Estimated by a model fitted to DFT

YbHg (100)/AlTi4N3 (0001) interface by surrogate r2SCAN+rVV10 -> work of separation 3.03 J m-2
AgMg (110)–YSi (111) (CrB type) interface by surrogate r2SCAN+rVV10 (remark: this method has passed no lab check, and failed one on pairs that react) -> work of separation 1.63 J m-2
MnPt (110)/TiGa3 (101) interface by surrogate r2SCAN+rVV10 -> work of separation 3.41 J m-2
Rh(111) on Zr-ended CaZrO3(010) (orthorhombic perovskite structure) by surrogate r2SCAN+rVV10 (remark: this method failed a lab check: a work of adhesion's change between two substrates) -> work of separation 1.7 J m-2
Fm-3m Pt(100) on Fm-3m Au(111) by surrogate r2SCAN+rVV10 -> work of separation 3.14 J m-2
PtSn (10-11)/Mo (111) interface by surrogate r2SCAN+rVV10 -> work of separation 4 J m-2
K2MgH4 (001)/AlInAs2 (100) [zincblende (110)] interface by surrogate r2SCAN+rVV10 -> work of separation 0.46 J m-2
GaS (0001)/Mg2Sn (111) interface by surrogate r2SCAN+rVV10 -> work of separation 0.36 J m-2
LaNi2 (111)/Pr2O2S (0001) interface by surrogate r2SCAN+rVV10 (remark: this method failed a lab check: work of separation) -> work of separation 1.24 J m-2
Na (110)–SrO (110) (rock salt type) interface by surrogate r2SCAN+rVV10 (remark: this method failed a lab check: a work of adhesion's change between two substrates) -> work of separation 0.81 J m-2
PtSn (10-11)/hexagonal YSi2 (10-10) interface by surrogate r2SCAN+rVV10 -> work of separation 2.67 J m-2
ThNi2 (10-10)/NiB (111) interface by surrogate r2SCAN+rVV10 -> work of separation 3.69 J m-2
body-centered cubic W (110)/Cd (10-11) interface by surrogate r2SCAN+rVV10 -> work of separation 2.79 J m-2
Cu2GeTe3 (121)/MgF2 (101) interface by surrogate r2SCAN+rVV10 (remark: this method failed a lab check: work of separation) -> work of separation 0.33 J m-2
BaZrO3 (100)/CrSi2 (10-10) interface by surrogate r2SCAN+rVV10 -> work of separation 2.02 J m-2
W5Si3 (101)/WS2 (0001) interface by surrogate r2SCAN+rVV10 (remark: this method failed a lab check: work of separation) -> work of separation 0.9 J m-2